| Compound | Space group | Theory | Result |
|---|---|---|---|
| La4Hf3Ta6As13N2 | Cmcm | ML-DFT-r2SCAN | plasma frequency 2.10 eV |
| orthorhombic SrNi10Sb6 | Cmce | ML-DFT-r2SCAN | plasma frequency 2.42 eV |
| rhombohedral Pr2Co14Al3 | R-3m | ML-DFT-r2SCAN | plasma frequency 3.00 eV |
| trigonal Ti2Ni3As4 | P-3m1 | ML-r²SCAN+rVV10 | plasma frequency 3.08 eV |
| orthorhombic TbZrAl4Rh3 | Fmm2 | ML-DFT-r2SCAN | plasma frequency 3.22 eV |
| orthorhombic Y2RuWMg | Imm2 | ML-DFT-r2SCAN | plasma frequency 3.67 eV |
| HfInW2N4 | P-6m2 | ML-r²SCAN, from the Fermi surface | mean intraband plasma frequency 4.15 eV |
| cubic Mn2ZnGa | Fm-3m | ML-DFT-r2SCAN | plasma frequency 5.48 eV |
| KRuIr3As4 | Pma2 | ML-DFT-r2SCAN | plasma frequency 2.71 eV |
| orthorhombic ScTiCr4 | Amm2 | ML-DFT-r2SCAN | plasma frequency 2.11 eV |
| monoclinic La3NiCu | P21/c | ML-DFT-r2SCAN | plasma frequency 1.91 eV |
| La9In4 | I4/m | ML-DFT-r2SCAN | plasma frequency 1.86 eV |
| tetragonal InSn3Te4 | P4/mmm | ML-r²SCAN+rVV10 | plasma frequency 2.97 eV |
| orthorhombic Zr4Cu3Ga | Pmm2 | ML-DFT-r2SCAN | plasma frequency 2.93 eV |
| V4MoS4 | I4/m | ML-DFT-r2SCAN | plasma frequency 2.06 eV |
| orthorhombic BaZr2Ga4 | Immm | ML-DFT-r2SCAN | plasma frequency 2.73 eV |